Properties predicted by machine learning for known or invented materials (not simulated directly):

Calculations on BeTiCl$_4$ (beryllium titanium chloride) (space group Cmcm) with ML-r²SCAN+U+rVV10 yield a predicted band gap of 2.07 eV.